Machine-learning estimates for possibly hypothetical materials (not simulated directly).

Calculations on a film of Ba (110) on NbC (110) with ML-r²SCAN+rVV10 (remark: this method failed a lab check) yield a work of separation W_sep of 2.5 J m-2. With ML-r²SCAN+rVV10, we obtain for rhombohedral ZnHgTe2 (R3m, no. 160) a bulk modulus of 47 GPa. With ML-r²SCAN+rVV10 with HSE06 band edges, we obtain for NiSi3P4 (102) on top of CaGeN2 (001) a hole barrier from NiSi3P4 into CaGeN2 of 1.7 eV. Calculations on I4/mmm TiGa3(101) on R-3m MgAl2Se4(0001) with ML-r²SCAN+rVV10 (remark: this method failed a lab check) yield a work of separation W_sep of 0.4 J m-2. With ML-HSE06 + spin-orbit coupling, we obtain for the Si–Si0.46875Ge0.46875Sn0.0625 heterointerface, pseudomorphic on Si0.71875Ge0.28125(001) (remark: this method failed a lab check) a hole barrier from Si into Si0.46875Ge0.46875Sn0.0625 of -0.6 eV. Calculations on SiS2 (010) on top of NaBr (100) with ML-r²SCAN+rVV10 (remark: this method failed a lab check) yield a work of separation W_sep of 0.2 J m-2. Calculations on trigonal Tm2Mg5W4N7 (P-3, no. 147) with ML-r²SCAN yield a shear modulus of elasticity of 107 GPa. With an ML model of a dielectric-dependent hybrid + spin-orbit coupling, we obtain for β-AlIn0.5Ga0.5O3/β-Al0.5In0.25Ga1.25O3 on β-AlGaO3(001) (remark: this method failed a lab check) a hole barrier from β-AlIn0.5Ga0.5O3 into β-Al0.5In0.25Ga1.25O3 of 0.0 eV. With ML-r²SCAN+rVV10, we obtain for trigonal Bi3F7S (P3m1, no. 156) an estimated band gap Eg of 3.5 eV. With ML-r²SCAN+rVV10, we obtain for monolayer GeSe contacted by Pd (100) a work per unit area to rigidly separate the interface of 2.9 J m-2. Calculations on amorphous Ta53Hf47 oxide with ML-r²SCAN with HSE06's shift (remark: a learned potential made the glass; this method failed a lab check) yield an estimated Tauc bandgap Eg of 4.8 eV. With ML-r²SCAN, we obtain for K2NaLi6P3Se12 (Cm) a bulk modulus of 20 GPa.